A fitted model's guesses for known or invented materials:

When AlN(000-1) covered by Ti₂In₅ is calculated with ML-r2SCAN with HSE06 band edges (remark: this method failed a lab check), the Ec − EF at the interface is 2.3 eV. We ran ML-r2SCAN with HSE06 band edges on Ge(111) covered by LaIr₅ (remark: this method failed a lab check) and found that its Ec − EF at the interface is 0.6 eV. We ran ML-r2SCAN with HSE06 band edges on β-Ga₂O₃(100) covered by TaSi₂ (remark: this method failed a lab check) and found that its Ec − EF at the interface is 0.4 eV. We ran ML-r2SCAN with HSE06 band edges on O-terminated diamond(110) covered by Ti₂AlC (remark: this method failed a lab check) and found that its Ec − EF at the interface is 3.6 eV. We ran ML-r2SCAN with HSE06 band edges on ZnS(110) covered by NbAl₃ (remark: this method failed a lab check) and found that its Ec − EF at the interface is 1.1 eV. We ran ML-r2SCAN with HSE06 band edges on AlGaAs₂(110) covered by Ni₃B (remark: this method failed a lab check) and found that its Ec − EF at the interface is 0.8 eV. We ran ML-r2SCAN with HSE06 band edges on diamond(110) covered by TiS (remark: this method failed a lab check) and found that its Ec − EF at the interface is 4.2 eV. When β-Ga₂O₃(100) covered by Ti₅Te₄ is calculated with ML-r2SCAN with HSE06 band edges (remark: this method failed a lab check), the Ec − EF at the interface is 0.1 eV. We ran ML-r2SCAN with HSE06 band edges on PdIn on CdS(10-10) (remark: this method failed a lab check) and found that its Ec − EF at the interface is 0.3 eV. We ran ML-r2SCAN with HSE06 band edges on Si(111) covered by La₂Sb (remark: this method failed a lab check) and found that its Ec − EF at the interface is 0.3 eV. We ran ML-r2SCAN with HSE06 band edges on H-terminated diamond(001) covered by TiSi (remark: this method failed a lab check) and found that its Ec − EF at the interface is 4.8 eV. We ran ML-r2SCAN with HSE06 band edges on InGaP₂(110) covered by RhSn (remark: this method failed a lab check) and found that its Ec − EF at the interface is 0.9 eV. We ran ML-r2SCAN with HSE06 band edges on SiGe(110) covered by TiOs (remark: this method failed a lab check) and found that its Ec − EF at the interface is 0.5 eV. We ran ML-r2SCAN with HSE06 band edges on VSn2 on α-Ga2O3(11-20) (remark: this method failed a lab check) and found that its Ec − EF at the interface is 0.7 eV. When GaSb(001) covered by CrP₂ is calculated with ML-r2SCAN with HSE06 band edges (remark: this method failed a lab check), the Ec − EF at the interface is 0.4 eV. When ZnS(001) covered by Sr₅Ge₃ is calculated with ML-r2SCAN with HSE06 band edges (remark: this method failed a lab check), the Ec − EF at the interface is 0.9 eV. We ran ML-r2SCAN with HSE06 band edges on CaSi on GaN(000-1) (remark: this method failed a lab check) and found that its Ec − EF at the interface is 1.2 eV. When c-BN(110) covered by PtIn₂ is calculated with ML-r2SCAN with HSE06 band edges (remark: this method failed a lab check), the Ec − EF at the interface is 2.2 eV. When O-terminated diamond(110) covered by YZn is calculated with ML-r2SCAN with HSE06 band edges (remark: this method failed a lab check), the Ec − EF at the interface is 3.7 eV. When TiSb on ZnO(10-10) is calculated with ML-r2SCAN with HSE06 band edges (remark: this method failed a lab check), the Ec − EF at the interface is -0.4 eV. When Si(001) covered by YGa₂, with segregated B is calculated with ML-r2SCAN with HSE06 band edges (remark: this method failed a lab check), the Ec − EF at the interface is 0.3 eV. We ran ML-r2SCAN with HSE06 band edges on Si(111) covered by Pd₂B (remark: this method failed a lab check) and found that its Ec − EF at the interface is 0.6 eV. We ran ML-r2SCAN with HSE06 band edges on BAs(001) covered by ZrRu₂ (remark: this method failed a lab check) and found that its Ec − EF at the interface is 1.1 eV. When Si(111) covered by YS, with segregated P is calculated with ML-r2SCAN with HSE06 band edges (remark: this method failed a lab check), the Ec − EF at the interface is 0.5 eV. We ran ML-r2SCAN with HSE06 band edges on In₂AsP(001) covered by Mo₅Si₃ (remark: this method failed a lab check) and found that its Ec − EF at the interface is 0.0 eV. When SiGe(001) covered by Ta₅Si₃ is calculated with ML-r2SCAN with HSE06 band edges (remark: this method failed a lab check), the Ec − EF at the interface is 0.6 eV. When ZnSe(110) covered by NiAs is calculated with ML-r2SCAN with HSE06 band edges (remark: this method failed a lab check), the Ec − EF at the interface is 1.1 eV. When TaPt3 on GaAs(001) is calculated with ML-r2SCAN with HSE06 band edges (remark: this method failed a lab check), the Ec − EF at the interface is 0.6 eV. When O-terminated diamond(110) covered by ReO₃ is calculated with ML-r2SCAN with HSE06 band edges (remark: this method failed a lab check), the Ec − EF at the interface is 3.5 eV. When InGaP₂(001) covered by V₃Ir is calculated with ML-r2SCAN with HSE06 band edges (remark: this method failed a lab check), the Ec − EF at the interface is 0.8 eV. When ZnO(10-10) covered by TaV₂ is calculated with ML-r2SCAN with HSE06 band edges (remark: this method failed a lab check), the Ec − EF at the interface is -0.2 eV. We ran ML-r2SCAN with HSE06 band edges on ScRe2 on c-BN(110) (remark: this method failed a lab check) and found that its Ec − EF at the interface is 2.9 eV.